Neural-network predictions for materials that may not exist (not calculations).

Calculations on TaCo2Ga on ZnO(000-1) with ML-r2SCAN meta-GGA yield an interface energy of 0.23 J/m².
Calculations on KTlCrCuGeS5 (R3m) with ML-r2SCAN meta-GGA yield a hole mass of 1.34 m_e.
Calculations on SnAu4Pd4 (I4/mmm) with ML-r2SCAN meta-GGA yield a formation energy of -0.22 eV per atom.
With ML-r2SCAN meta-GGA, we obtain for the (201) surface of Co2CaO2 (P-1) an ionization potential of 3.29 eV.
With ML-HSE06 hybrid DFT, we obtain for Re2O5F4 (P2_1/c) an estimated band gap of 4.67 eV.
Calculations on cubic CuCl(110) grown on SiC(110) [F-43m], fit 3 with ML-r2SCAN+rVV10 (remark: this method failed a lab check) yield a work of separation of 1.60 J/m².
Calculations on Ca3Ir2O9 (R-3c) with ML-HSE06 hybrid DFT yield an estimated band gap of 2.21 eV.
Calculations on trigonal CaO2H2(0001) grown on cubic DyH2(110) with ML-r2SCAN+rVV10 (remark: this method failed a lab check) yield a work of separation of 1.12 J/m².